Surrogate-model predictions

{"compound": "Im-3m tantalum(100) grown on Fd-3m magnesium indium sulfide (100)", "method": "estimated r²SCAN+rVV10", "remark": "this method failed a lab check: work of separation", "work per unit area to separate the interface into two free surfaces [J/m²]": 2.9}
{"compound": "Fm-3m gadolinium antimonide (100) grown on P4_2/mcm silver hexafluorotantalate (001)", "method": "estimated r²SCAN+rVV10", "remark": "this method failed a lab check: work of separation", "work per unit area to separate the interface into two free surfaces [J/m²]": 1.3}
{"compound": "Fm-3m tantalum nitride (100) grown on I4/mcm dicobalt boride (101)", "method": "estimated r²SCAN+rVV10", "work per unit area to separate the interface into two free surfaces [J/m²]": 3.4}
{"compound": "Pm-3m ThRh3(100) grown on P4_32_12 copper(I) sulfide (101)", "method": "estimated r²SCAN+rVV10", "remark": "this method failed a lab check: work of separation", "work per unit area to separate the interface into two free surfaces [J/m²]": 3.1}
{"compound": "P6_3/mmc Ti2InN(0001) grown on C2/m zinc pyrovanadate (110)", "method": "estimated r²SCAN+rVV10", "remark": "this method failed a lab check: work of separation", "work per unit area to separate the interface into two free surfaces [J/m²]": 4.5}
{"compound": "R-3c aluminum fluoride (01-12) grown on P4_2/ncm gold(I) iodide (001)", "method": "estimated r²SCAN+rVV10", "work per unit area to separate the interface into two free surfaces [J/m²]": 0.2}
{"compound": "P63/mmc La(0001) on Pm-3m NdB6(111)", "method": "estimated r²SCAN+rVV10", "work per unit area to separate the interface into two free surfaces [J/m²]": 2.1}
{"compound": "Cmcm Y3Ge4(001) on Pnna GeAsSe(001)", "method": "estimated r²SCAN+rVV10", "remark": "this method failed a lab check: work of separation", "work per unit area to separate the interface into two free surfaces [J/m²]": 0.8}
{"compound": "Pm-3m Ti3AlC(111) grown on P-3m1 Co2AlSi2(0001)", "method": "estimated r²SCAN+rVV10", "work per unit area to separate the interface into two free surfaces [J/m²]": 3.9}
{"compound": "P21/c HfO2(11-1) on P4/nmm BaHI(001)", "method": "estimated r²SCAN+rVV10", "work per unit area to separate the interface into two free surfaces [J/m²]": 0.3}
{"compound": "F-43m ErNiSb(110) grown on Pm-3m cesium auride (110)", "method": "estimated r²SCAN+rVV10", "work per unit area to separate the interface into two free surfaces [J/m²]": 1.2}
{"compound": "Pm-3m BaMoO3(100) on R-3 Pd20Te7(01-12)", "method": "estimated r²SCAN+rVV10", "work per unit area to separate the interface into two free surfaces [J/m²]": 1.5}